# Predictions of a model fitted to DFT for real and hypothetical materials (not first-principles results)

ML-HSE06 hybrid DFT run on Gd₂HfThBi₂O₁₀ (1 1̄ 0) surface (#1), from the bulk band edges finished: ionization potential = 5.91 eV
ML-r2SCAN+rVV10 run on SiTe2Se2 (P31), (01-13) surface, from the bulk band edges finished: ionization potential = 5.31 eV
ML-HSE06 hybrid DFT run on PoV₂O₆ (112̄0) surface (#160), from the bulk band edges finished: ionization potential = 6.59 eV
ML-r2SCAN meta-GGA run on VSb₂PO₁₀ (0 0 1) surface (#19), from the bulk band edges finished: ionization potential = 9.52 eV
ML-HSE06 hybrid DFT run on KVS₂ (101̄0) surface (#194), from the bulk band edges finished: ionization potential = 3.80 eV
ML-HSE06 hybrid DFT run on cotunnite-type magnesium hydride (0 0 1) surface, from the bulk band edges finished: ionization potential = 6.43 eV
ML-r2SCAN+rVV10 run on BaGeSe₃ (0 0 1) surface (#14), from the bulk band edges finished: ionization potential = 4.95 eV
ML-r2SCAN meta-GGA run on RbCrV2O7 (P21/c), (10-1) surface, from the bulk band edges finished: ionization potential = 6.34 eV
ML-r2SCAN meta-GGA run on BeF3 (Fm-3m), (100) surface, from the bulk band edges finished: ionization potential = 10.43 eV
ML-HSE06 hybrid DFT run on MgB₂S₄ (112̄0) surface (#148), from the bulk band edges finished: ionization potential = 7.18 eV
ML-r2SCAN+rVV10 run on AsSnBSe₄ (1 0 1̄) surface (#4), from the bulk band edges finished: ionization potential = 5.21 eV
ML-HSE06 hybrid DFT run on B₅C₂ (1 1 1̄) surface (#14), from the bulk band edges finished: ionization potential = 6.14 eV